Surrogate-model predictions

At the surrogate r²SCAN+rVV10 level, a tetragonal TiGa3(001)/cubic GeTe(100) junction (remark: this method failed a lab check: work of separation) shows an ideal work of separation (W_sep) of 1.59 J m-2. According to surrogate r²SCAN+rVV10, a pyrochlore Bi2Ir2O7(100)/cubic SrO(100) junction (remark: this method failed a lab check: work of separation) has an ideal work of separation (W_sep) of 1.04 J m-2. At the surrogate r²SCAN+rVV10 level, a cubic Cs2PtCl6(111)/rhombohedral RbTbSe2(0001) junction shows an ideal work of separation (W_sep) of 0.32 J m-2. At the surrogate r²SCAN+rVV10 level, a MgCu2-type ScNi2(111)/tetragonal PdHg(111) junction shows an ideal work of separation (W_sep) of 3.37 J m-2. At the surrogate r²SCAN+rVV10 level, P63/mmc RhTe(10-10) on Fd-3m Ge(111) (remark: this method failed a lab check: work of separation) shows an ideal work of separation (W_sep) of 1.17 J m-2. According to surrogate r²SCAN+rVV10, a tetragonal LaCuOSe(100)/rhombohedral RbTbS2(10-14) junction has an ideal work of separation (W_sep) of 1 J m-2. According to surrogate r²SCAN+rVV10, a Fe2P-type Pd2Si(11-21)/B2 PrHg(111) junction has an ideal work of separation (W_sep) of 2.47 J m-2. According to surrogate r²SCAN+rVV10, the Ca(001)/MgWO4(−111) interface (remark: this method failed a lab check: a work of adhesion's change between two substrates) has a separation work of 1.64 J m-2. At the surrogate r²SCAN+rVV10 level, an orthorhombic Mo2C(010)/orthorhombic CaTiO3(100) junction (remark: this method failed a lab check: work of separation) shows an ideal work of separation (W_sep) of 2.24 J m-2. According to surrogate r²SCAN+rVV10, an orthorhombic Ti6Ge5(110)/cubic Fe(110) junction has an ideal work of separation (W_sep) of 4.31 J m-2. According to surrogate r²SCAN+rVV10, the Ag(001)/LaB6(111) interface (remark: this method has passed no lab check, and failed one on pairs that react) has a separation work of 1.37 J m-2. At the surrogate r²SCAN+rVV10 level, an orthorhombic CuTe(001)/rhombohedral MgCN2(11-20) junction (remark: this method failed a lab check: work of separation) shows an ideal work of separation (W_sep) of 0.27 J m-2.